Rough figures, taken from calculations and perturbed at random

gallium nitride, As–Al defect pair (As_N–Al_Ga) by approximate HSE06 -> binding energy of the complex for (Al_Ga-As_N)⁰ formed from Al_Ga⁰ + As_N⁰ (energy cost of separating the pair) -0.26 eV
2H-WSe2 (space group P63/mmc), N on Se's site next to Nb on W's site by approximate HSE06 -> (0/−1) CTL above the VBM 0.45 eV
4H-SiC (space group P63mc), B on C's site next to a vacancy of Si by approximate HSE06 (remark: B_C–v_Si(0) can rearrange into a lower defect; B_C–v_Si(-1) can rearrange into a lower defect; B_C–v_Si can rearrange into a lower defect) -> (0/−1) CTL above the VBM 0.97 eV
α-Al2O3 (space group R-3c), Mg on Al's site next to interstitial H by approximate HSE06 -> (0/−2) CTL above the VBM 5.99 eV
ordered Hf₀.₅Zr₀.₅O₂ (space group Pc), Ti–La defect pair (Ti_Hf–La_Zr), ordered arrangement of the alloy atoms by approximate HSE06 -> binding energy of the complex for (La_Zr-Ti_Hf)⁰ formed from La_Zr⁰ + Ti_Hf⁰ (energy cost of separating the pair) 0.89 eV
m-zirconia, H–Nb defect pair (Hᵢ–Nb_Zr) by approximate HSE06 -> (0/−1) CTL above the VBM 4.17 eV
monoclinic hafnium oxide, H–Sr defect pair (Hᵢ–Sr_Hf) by approximate HSE06 (remark: the host may rearrange around Sr_Hf–H_i(+1); the host may rearrange around Sr_Hf(0)) -> binding energy of the complex for (Sr_Hf-Hᵢ)⁺¹ formed from Sr_Hf⁰ + Hᵢ⁺¹ (energy cost of separating the pair) 0.01 eV
beta-gallium oxide (space group C2/m), Li–Li defect pair (Liᵢ–Li_Ga) by approximate HSE06 -> binding energy of the complex for neutral pair from neutral constituents (energy cost of separating the pair) 3.62 eV
rhombohedral LaAlO3 (space group R-3c), F on O's site next to Mg on Al's site by approximate HSE06 -> binding energy of the complex for (F_O-Mg_Al)⁺² formed from F_O⁺¹ + Mg_Al⁺¹ (energy cost of separating the pair) 0.06 eV
bixbyite indium oxide, Ge–vacancy pair moving on the In sublattice, charge state -2 by approximate r²SCAN -> E_mig for 3D diffusion 2.34 eV
SnO (space group P4/nmm), N migration by the vacancy mechanism, tetragonal, on O's site, paired with a vacancy of O, charge -1 by approximate HSE06 (remark: In r2SCAN, at the highest saddle, a mostly filled level lies 0.15 eV above the host's conduction edge, so with that method's gap the defect may not hold this charge there) -> E_mig within the (0 0 1) plane 2.01 eV
C (space group Fd-3m), interstitial C by approximate HSE06 -> (−1/−2) CTL above the VBM 4.95 eV
alpha-quartz SiO2 (space group P3221), F on O's site next to Zr on Si's site by approximate HSE06 -> binding energy of the complex for Fermi energy at the conduction band edge (energy cost of separating the pair) 0.98 eV
ZrSiO4 (space group I41/amd), F on O's site next to N on O's site by approximate HSE06 -> binding energy of the complex for (F_O-N_O)⁺² formed from F_O⁺¹ + N_O⁺¹ (energy cost of separating the pair) -0.13 eV
zinc telluride, vacancy–N defect pair (V_Zn–N_Te) by approximate HSE06 (remark: N_Te–v_Zn can rearrange into a lower defect) -> binding energy of the complex for (N_Te-V_Zn)⁰ formed from N_Te⁻¹ + V_Zn⁰ + h⁺ (energy cost of separating the pair) -0.14 eV
cubic Y2O3 (space group Ia-3), Si on Y's site next to a vacancy of O by approximate HSE06 -> (+1/−1) CTL above the VBM 4.86 eV